Neural-network predictions for real and hypothetical materials

At the ML-r²SCAN level, Gd4CrSe5N4 in P-1 shows an infrared intensity sum of 10327 km/mol.

At the ML-r2SCAN+rVV10 and r2SCAN level, monoclinic Si$_2$Sb$_3$AsS$_{10}$ in P2$_1$, No. 4 shows an infrared intensity sum of 7207 km/mol.

At the ML-r²SCAN level, Si(SeO3)2 in P21/c shows an infrared intensity sum of 7464 km/mol.

According to ML-r²SCAN, CaIr2As2O7 in R32 has an infrared intensity sum of 8081 km/mol.

At the ML-r²SCAN level, monoclinic Sr$_2$TaN$_3$ in C2/c, No. 15 shows an infrared intensity sum of 6535 km/mol.

At the ML-r2SCAN and PBEsol+U level, cubic YCu$_7$O$_{12}$ in Im-3, No. 204 shows an infrared intensity sum of 12812 km/mol.

According to ML-PBEsol+U, tetragonal SnTi$_2$O$_4$ in I4$_1$/a, No. 88 has an infrared intensity sum of 8394 km/mol.

At the ML-r²SCAN level, tetragonal AlInAu$_2$N$_4$ in P4$_3$2$_1$2, No. 96 shows an infrared intensity sum of 6647 km/mol.

At the ML-r2SCAN+rVV10 and r2SCAN level, monoclinic SrAgYSe$_3$ in P2$_1$/m, No. 11 shows an infrared intensity sum of 1463 km/mol.

At the ML-r²SCAN level, triclinic KNaN$_2$H$_4$S$_2$O$_6$ in P-1, No. 2 shows an infrared intensity sum of 6277 km/mol.

According to ML-r2SCAN+U and HSE06, triclinic MoO(TeO$_4$) in P-1, No. 2 has an infrared intensity sum of 9857 km/mol.

At the ML-r²SCAN level, rhombohedral BiZn$_2$ScO$_6$ in R3, No. 146 shows an infrared intensity sum of 8321 km/mol.

According to ML-r²SCAN, tetragonal NaLiMo$_2$O$_7$ in P4$_2$/mmc, No. 131 has an infrared intensity sum of 7072 km/mol.

At the ML-r²SCAN level, trigonal Ag$_2$PtF$_6$ in P321, No. 150 shows an infrared intensity sum of 1319 km/mol.

According to ML-r2SCAN+rVV10 and r2SCAN, monoclinic SrAgInSe$_3$ in P2$_1$/m, No. 11 has an infrared intensity sum of 1299 km/mol.

At the ML-r²SCAN level, orthorhombic Cs$_6$Ho$_3$CuSiS$_{10}$ in Fdd2, No. 43 shows an infrared intensity sum of 5035 km/mol.

According to ML-r2SCAN and HSE06, SrBi2Sc2O7 in P42/mnm has an infrared intensity sum of 12574 km/mol.

According to ML-r²SCAN, tetragonal BaCa$_2$Cr$_2$O$_8$ in I4$_1$/acd, No. 142 has an infrared intensity sum of 9975 km/mol.

At the ML-r2SCAN+U and HSE06 level, monoclinic MgV$_2$O$_4$ in Cm, No. 8 shows an infrared intensity sum of 5558 km/mol.

According to ML-r2SCAN and HSE06, hexagonal Gd$_3$NiAlS$_7$ in P6$_3$, No. 173 has an infrared intensity sum of 5209 km/mol.

At the ML-r2SCAN+rVV10 and r2SCAN level, orthorhombic Bi$_2$Se$_2$O in Pnma, No. 62 shows an infrared intensity sum of 4451 km/mol.

According to ML-r²SCAN, triclinic MgCd$_7$Ga$_8$P$_8$S$_8$ in P1, No. 1 has an infrared intensity sum of 6293 km/mol.

At the ML-r2SCAN+rVV10 and r2SCAN level, orthorhombic LiScZrS$_4$ in Imma, No. 74 shows an infrared intensity sum of 5074 km/mol.

According to ML-r2SCAN+rVV10 and r2SCAN, InSm3O6 in P21/m, #11 has an infrared intensity sum of 8608 km/mol.